Machine-learning estimates:

## CuInS2 (copper indium sulfide) (space group P-4m2, #115), (114)-oriented surface, from the bulk band edges
ML-HSE06 results
IP: 5.73 eV

## Cu alloyed with Au (T = 900 K)
ML-r2SCAN results
free energy of grain boundary segregation: -0.32 eV

## KLuS2 (potassium lutetium sulfide) (space group R-3m, #166)
ML-r2SCAN+rVV10 results
hole effective mass: 0.81 mₑ

## La4PtSi3 (space group Pmm2, #25)
ML-r2SCAN results
bulk modulus B: 69 GPa

## Be35RhO36(11-20) surface (space group P3m1, #156)
ML-r2SCAN results
E_surf: 1.54 J/m²

## KTaO3/CaZr0.75Ti0.25O3 heterojunction on LaAlO3(001)
an ML model of a dielectric-dependent hybrid with spin–orbit coupling results
remark: this method failed a lab check
conduction band step from KTaO3 to CaZr0.75Ti0.25O3: 1.20 eV

## glassy Hf0.41Al0.31Zr0.28O1.845
ML-r2SCAN results
remark: a learned potential made the glass
static dielectric constant: 17.5

## Ba2AgBr3 (space group P2_1/m, #11)
ML-r2SCAN+rVV10, averaged at 300 K results
avg. m_h*: 1.38 mₑ

## PbHfS3 (space group Pnma), Al on Hf's site
an ML model of the study of a defect (r2SCAN, against HSE06's band edges) results
remark: further charges may be stable
defect formation enthalpy at mid-gap E_F under the growth conditions most favourable to the defect: 0.46 eV

## CdH18C13SNO2 (space group P-1, #2)
ML-r2SCAN+rVV10 results
conduction-band effective mass: 6.0 mₑ

## Cr4SiNi2 (space group P3m1)
ML-r2SCAN results
G: 90 GPa

## amorphous Ta57Co43 oxide
ML-r2SCAN with HSE06's shift results
remark: a learned potential made the glass; this method failed a lab check
predicted Tauc gap: 4.34 eV

## Au3Ac2F18 (space group P2_1/c, #14)
ML-r2SCAN+rVV10 results
formation energy from the elements: -2.31 eV per atom

## Sr2La3Be3Bi2As5O5 (space group R-3m, #166), T/K = 300
ML-r2SCAN results
k_L (no isotope scattering): 4.6 W m-1 K-1

## Fe4GePdSe4S4 (space group Cc)
ML-r2SCAN+rVV10 results
formation energy from the elements: -0.40 eV per atom

## TiInBiTeO4 (space group P-1, #2)
ML-r2SCAN results
clamped-ion permittivity ε_∞ computed with the r2SCAN functional: 7.96